This document contains no calculations or measurements, only machine-learned estimates of what each named method would give. Some random noise has been added.

The pair binding energy (energy of the isolated neutral defects minus that of the neutral pair) that ML-estimated HSE06 assigns to substitutional Ba on the Ge site next to Zn substituting for Si in SiGe, ordered as zinc blende (the real alloy is random) is 1.6 eV.
The segregation energy per dopant atom obtained with ML-estimated r2SCAN for the NbCr2/Si(001) heterointerface hosting substitutional Bi (remark: an idealized interface) is -2.1 eV.
For a system consisting of one H atom in an interstitial position in the interfacial region of Cr (bcc)/Si(111) (remark: an idealized interface), the ML-estimated r2SCAN dopant segregation energy (positive if the dopant prefers the semiconductor interior to every interface site) is -1.2 eV.
With exchange and correlation described by ML-estimated HSE06, the defect-defect binding energy for the Mo adatom adjacent to a vacant W site in monolayer WS2 (remark: all defects neutral) is 7.4 eV.
Note that the ML-estimated HSE06 pairing energy (isolated neutral defects minus neutral pair, positive if bound) for an added Cr atom on top of the layer as a nearest neighbour of Si on the Mo sublattice in monolayer MoTe2 is 2.6 eV.
For an interstitial Au atom at the Ge(110) face beneath a layer of Os (remark: an idealized interface), the segregation energy (best interface site versus semiconductor bulk, negative values favour pile-up) at the ML-estimated r2SCAN level of theory is -2.2 eV.
When a vacancy whose nearest neighbours include two Sn and two Sb in Si (Fd-3m) is treated with ML-estimated HSE06, the cluster binding energy (isolated neutral vacancy and dopants minus the neutral cluster) is about 4.9 eV.
